At the ML-r2SCAN level, tetragonal V<sub>3</sub>HfIr<sub>4</sub> (space group P4/mmm) shows a predicted bandgap of 0.00 eV.
According to ML-r2SCAN+rVV10, NiAuIn3 (space group P3m1) has a ΔE<sub>f</sub> of -0.22 eV/atom.
At the ML-r2SCAN+rVV10 with HSE06 band edges level, the InPO<sub>4</sub>(010) (Cmcm)/GeO<sub>2</sub>(100) (P4<sub>2</sub>/mnm) heterointerface shows a valence band offset of InPO<sub>4</sub> with respect to GeO<sub>2</sub> of -0.16 eV.
At the ML-r2SCAN level, TaW deposited on Al<sub>2</sub>O<sub>3</sub> (remark: a learned potential made the glass; this method failed a lab check) shows an effective work function of 3.93 eV.
At the ML-r2SCAN with HSE06 band edges level, a Fe<sub>Hg</sub> center in tetragonal Fe<sub>2</sub>HgGeS<sub>4</sub> (space group I-42m) (remark: further charges may be stable) shows an E(0/-) - E<sub>VBM</sub> of 1.60 eV.
At the ML-r2SCAN with HSE06 band edges level, Er<sub>3</sub>Si<sub>5</sub> in contact with GaN(10-10) (remark: this method failed a lab check; 4f levels left out) shows an electron Schottky barrier of 0.66 eV.
According to ML-r2SCAN with HSE06 band edges, Nb2Se3 on ZnTe(001) (remark: this method failed a lab check) has an electron Schottky barrier of 1.55 eV.
At the ML-r2SCAN+rVV10 level, RuAl(110) bonded to Pd<sub>2</sub>Si(11−21) (Fe2P type) (remark: this method failed a lab check) shows a work of separation (WoS) of 3.56 J/m².
According to ML-r2SCAN+rVV10 with HSE06 band edges, the CaI<sub>2</sub>(0001) (P-3m1)/CaPdF<sub>6</sub>(01-12) (R-3) heterointerface has a valence band offset of CaI<sub>2</sub> with respect to CaPdF<sub>6</sub> of 3.06 eV.
At the ML-r2SCAN level, amorphous SiO2/HfO2 with an oxide layer of 50% Ag and 50% W (remark: a learned potential made the glass; this method failed a lab check; the HfO2 is largely crystalline) shows a change in threshold voltage of -0.679 V.
According to ML-HSE06, monoclinic MgCu<sub>4</sub>Ge (space group C2/c) has a predicted bandgap of 0.00 eV.
According to ML-HSE06+SOC, the GaSb<sub>0.6875</sub>As<sub>0.3125</sub>–In<sub>0.5625</sub>Al<sub>0.4375</sub>As<sub>0.875</sub>Sb<sub>0.125</sub> heterointerface, (110) orientation, at the in-plane lattice constant of InP (remark: this method failed a lab check) has a conduction band offset of In<sub>0.5625</sub>Al<sub>0.4375</sub>As<sub>0.875</sub>Sb<sub>0.125</sub> with respect to GaAs<sub>0.3125</sub>Sb<sub>0.6875</sub> of -0.18 eV.